Machine-learning estimates, not calculations

crystal, functional, remark, result
hexagonal Zr(0001)/monoclinic Pt3Si(10-1), estimated r2SCAN+rVV10, -, separation work 4.95 J/m²
P4/mmm FeNi(101) on P-62m Pd2Si(0001), estimated r2SCAN+rVV10, -, separation work 3.49 J/m²
cubic PtSn2(111)/cubic NaCl(110), estimated r2SCAN+rVV10, this method failed a lab check: work of separation, separation work 0.34 J/m²
Imm2 Cu2GeTe3(010) on Pm-3n Mo3Ga(100), estimated r2SCAN+rVV10, -, separation work 2.64 J/m²
Pbcn Mo2C(010) on I4/mmm TiGa3(101), estimated r2SCAN+rVV10, -, separation work 4.11 J/m²
orthorhombic MoGe2(101)/orthorhombic NiGe(011), estimated r2SCAN+rVV10, -, separation work 2.89 J/m²
I41/amd Sn(100) on Pnma CoB(210), estimated r2SCAN+rVV10, -, separation work 1.98 J/m²
tetragonal Pt2Si(101)/orthorhombic BaBr2(100), estimated r2SCAN+rVV10, this method failed a lab check: work of separation, separation work 0.53 J/m²
hexagonal HfB2(11-20)/tetragonal Ag2BaGeS4(100), estimated r2SCAN+rVV10, this method failed a lab check: work of separation, separation work 1.76 J/m²
Pm-3m NbO(100) on P-42m AgIn5Se8(001), estimated r2SCAN+rVV10, this method failed a lab check: work of separation, separation work 2.33 J/m²
cubic Li2Te(111)/rhombohedral CaMgC2O6(10-14), estimated r2SCAN+rVV10, -, separation work 0.69 J/m²
P-3m1 Sb2Te(0001) on R-3m RbNdSe2(0001), estimated r2SCAN+rVV10, this method failed a lab check: work of separation, separation work 0.29 J/m²
Im-3m V(110) on Ama2 Sr2SnS4(100), estimated r2SCAN+rVV10, this method failed a lab check: work of separation, separation work 2.1 J/m²
W(110) in contact with SnO2-terminated BaSnO3(001), estimated r2SCAN+rVV10, this method failed a lab check: a work of adhesion's change between two substrates, ideal work of separation (W_sep) 2.64 J/m²
hexagonal TaSi2(0001)/A15 Nb3Te(111), estimated r2SCAN+rVV10, -, separation work 3.88 J/m²
body-centered cubic Mo(100)/cubic antiperovskite Na3OCl(110), estimated r2SCAN+rVV10, this method failed a lab check: work of separation, separation work 1.48 J/m²
rhombohedral YOF(0001)/monoclinic PrCuS2(001), estimated r2SCAN+rVV10, -, separation work 0.45 J/m²
P21/c Co2Al9(001) on Pa-3 PtAs2(100), estimated r2SCAN+rVV10, this method failed a lab check: work of separation, separation work 2.33 J/m²
monoclinic Pt5Se4(001)/MAX-phase Ti2GaN(10-10), estimated r2SCAN+rVV10, -, separation work 1.62 J/m²
orthorhombic ScGe2(021)/tetragonal Nb5Se4(100), estimated r2SCAN+rVV10, -, separation work 1.11 J/m²
Fm-3m PtSn2(110) on R3m NiS(11-20), estimated r2SCAN+rVV10, -, separation work 1.07 J/m²
Pna21 ZnGeN2(010) on R-3 MnTiO3(01-12), estimated r2SCAN+rVV10, -, separation work 2.66 J/m²
P63/mmc PtSb(10-11) on P4/nmm BaHI(001), estimated r2SCAN+rVV10, this method failed a lab check: work of separation, separation work 0.49 J/m²
tetragonal HfH2(112)/cubic Ag2O(100), estimated r2SCAN+rVV10, this method failed a lab check: work of separation, separation work 3.97 J/m²
orthorhombic SrHfO3(010)/trigonal CaZn2As2(10-11), estimated r2SCAN+rVV10, -, separation work 1.05 J/m²
tetragonal TmOI(001)/B3 BeTe(110), estimated r2SCAN+rVV10, -, separation work 0.19 J/m²
rhombohedral NaLuS2(0001)/orthorhombic SrZnO2(001), estimated r2SCAN+rVV10, -, separation work 0.62 J/m²
orthorhombic Sr2Nb2O7(010)/cubic CsCl(110), estimated r2SCAN+rVV10, -, separation work 0.74 J/m²
cubic YZn(100)/cubic BaZrO3(110), estimated r2SCAN+rVV10, this method failed a lab check: work of separation, separation work 2.07 J/m²
I4/mmm TiAl3(001) on Pm-3m RuAl(100), estimated r2SCAN+rVV10, -, separation work 5.69 J/m²
tetragonal WSi2(001)/tetragonal Dy2O2Te(101), estimated r2SCAN+rVV10, this method failed a lab check: work of separation, separation work 1.43 J/m²
tetragonal WB(001)/cubic BaNbO3(110), estimated r2SCAN+rVV10, -, separation work 1.62 J/m²